Ba(110)/YOF(0001) (rhombohedral oxyfluoride structure); ML-r2SCAN+rVV10 with HSE06 band edges; Schottky barrier Φn 1.0 eV